Q: What does ML-r2SCAN meta-GGA give for Sr<sub>3</sub>NiPd (space group P2<sub>1</sub>/m)?
A: The CIE 1976 lightness is 75.6.

Q: What does ML-r2SCAN meta-GGA give for Sc<sub>2</sub>Be<sub>5</sub>Ga<sub>2</sub>Pd<sub>3</sub>Pt<sub>2</sub> (space group P2)?
A: The CIE 1976 lightness is 78.0.

Q: What does ML-r2SCAN meta-GGA give for Ca<sub>2</sub>Na<sub>3</sub>Ga<sub>6</sub> (space group P-62m)?
A: The CIE 1976 lightness is 78.4.

Q: What does ML-r2SCAN meta-GGA give for Ba9Mg3AlZn3Pd3 (space group R32)?
A: The CIE 1976 lightness is 78.9.

Task: estimate the ML-r2SCAN meta-GGA result for Mg<sub>3</sub>Rh<sub>3</sub>Sn (space group R-3m).
Answer: CIE 1976 lightness 81.2

Q: What does ML-r2SCAN meta-GGA give for PdAl4In (space group Pm-3n)?
A: The CIE 1976 lightness is 85.2.

Q: What does ML-r2SCAN meta-GGA give for Zn<sub>8</sub>RuPd<sub>2</sub> (space group Immm)?
A: The CIE 1976 lightness is 79.1.

Q: What does ML-r2SCAN meta-GGA give for Ti5Si3O (space group P63/mcm)?
A: The CIE 1976 lightness is 75.7.

Task: estimate the ML-r2SCAN meta-GGA result for Ti7Mn (space group I4/mmm).
Answer: CIE 1976 lightness 76.8

Task: estimate the ML-r2SCAN meta-GGA result for NiRhTaZn (space group I-4m2).
Answer: CIE 1976 lightness 78.8

Q: What does ML-r2SCAN meta-GGA give for ZnGa<sub>2</sub>Al<sub>2</sub> (space group Ibam)?
A: The CIE 1976 lightness is 91.9.

Task: estimate the ML-r2SCAN meta-GGA result for Sr<sub>2</sub>Co<sub>4</sub>Sn<sub>3</sub>Ge (space group P-4m2).
Answer: CIE 1976 lightness 75.3

Q: What does ML-r²SCAN+rVV10 give for CuAsTe<sub>4</sub> (space group C2/m)?
A: The CIE 1976 lightness is 91.6.

Task: estimate the ML-r2SCAN meta-GGA result for ZrCaIr<sub>6</sub> (space group P4/mmm).
Answer: CIE 1976 lightness 85.1

Task: estimate the ML-r2SCAN meta-GGA result for Er<sub>3</sub>Cu<sub>9</sub>Si<sub>3</sub>Pt<sub>8</sub>Au (space group R-3).
Answer: CIE 1976 lightness 79.1

Q: What does ML-r2SCAN meta-GGA give for Re<sub>8</sub>RuOs (space group C2)?
A: The CIE 1976 lightness is 81.1.

Q: What does ML-r2SCAN meta-GGA give for TiMnC (space group P-62m)?
A: The CIE 1976 lightness is 80.5.

Q: What does ML-r2SCAN meta-GGA give for MgNiZn (space group Cmcm)?
A: The CIE 1976 lightness is 79.1.

Q: What does ML-r2SCAN meta-GGA give for Zr<sub>2</sub>AuMg (space group Amm2)?
A: The CIE 1976 lightness is 78.5.

Task: estimate the ML-r2SCAN meta-GGA result for ZrMn<sub>2</sub>P<sub>2</sub> (space group I4/mmm).
Answer: CIE 1976 lightness 76.3

Q: What does ML-r2SCAN meta-GGA give for Hf<sub>3</sub>In<sub>2</sub>Ga<sub>4</sub> (space group C2/m)?
A: The CIE 1976 lightness is 78.8.

Task: estimate the ML-r²SCAN+rVV10 result for rhombohedral ZnAlTe2 (space group R-3m).
Answer: CIE 1976 lightness 68.0

Task: estimate the ML-r2SCAN meta-GGA result for Ca<sub>3</sub>Pt<sub>4</sub>Mg<sub>8</sub> (space group Fm-3m).
Answer: CIE 1976 lightness 84.8

Q: What does ML-r2SCAN meta-GGA give for MgNi<sub>2</sub>Rh<sub>2</sub> (space group C2/m)?
A: The CIE 1976 lightness is 85.4.